Machine-learning estimates, not calculations

ZnS (space group F-43m), Sn migration by the vacancy mechanism, zinc-blende, on Zn's site, paired with a vacancy of Zn, charge -2; ML-estimated r2SCAN meta-GGA; migration barrier: 1.56 eV
ordered zinc-blende In0.5Ga0.5As (space group P-4m2, no. 115), Al hopping between interstitial positions, singly positive; ML-r2SCAN meta-GGA; migration barrier: 1.03 eV
bcc tungsten (space group Im-3m, no. 229), vacancy-mediated K diffusion on the W sublattice; ML-estimated r2SCAN meta-GGA; migration barrier: 2.13 eV
diamond-cubic silicon (space group Fd-3m, no. 227), Co hopping between interstitial positions, singly negative; ML-estimated HSE06 hybrid DFT; migration barrier: 0.34 eV
θ-alumina (space group C2/m, no. 12), vacancy-mediated Cd diffusion on the Al sublattice, net charge -4; ML-predicted r2SCAN meta-GGA; migration barrier: 2.4 eV
cuprite cuprous oxide (space group Pn-3m, no. 224), Pd hopping between interstitial positions, net charge 0; ML-predicted HSE06 hybrid DFT; migration barrier: 0.56 eV
zinc-blende aluminum arsenide (space group F-43m, no. 216), F hopping between interstitial positions, singly positive; ML-HSE06 hybrid DFT; migration barrier: 1.82 eV
ordered ferroelectric Hf0.5Zr0.5O2 (space group Pc, no. 7), Al hopping between interstitial positions, singly negative; estimated r2SCAN meta-GGA; migration barrier: 1.49 eV
GeO2 (space group P42/mnm), Ar migration by the interstitial mechanism, rutile, charge +2; ML-estimated r2SCAN meta-GGA; migration barrier: 0.98 eV
CdTe (space group F-43m), Co migration by the interstitial mechanism, zinc-blende, charge +3; ML-predicted r2SCAN meta-GGA; migration barrier: 0.72 eV
4H-silicon carbide (space group P63mc, no. 186), vacancy-mediated Zr diffusion on the Si sublattice, net charge +4; estimated r2SCAN meta-GGA; migration barrier: 4.26 eV
anatase titanium dioxide (space group I41/amd, no. 141), Zr hopping between interstitial positions, doubly positive; ML-HSE06 hybrid DFT; migration barrier: 1.49 eV